Machine-learning estimates, not calculations

Fm-3m Ca(111) on Pm-3m YZn(100) by ML-r2SCAN+rVV10 → work of interfacial separation 1.85 J m-2
cubic RbAu (110) on cubic SnTe (110) by ML-r2SCAN+rVV10 → work of interfacial separation 0.61 J m-2
Zr (0001) deposited on β-YF3-structured YF3 (001) by ML-r2SCAN+rVV10 (remark: this method failed a lab check: a work of adhesion's change between two substrates) → work of separation (WoS) 1.37 J m-2
P21/c MoO2(10-1) on P-6m2 MoC(10-10) by ML-r2SCAN+rVV10 → work of interfacial separation 1.99 J m-2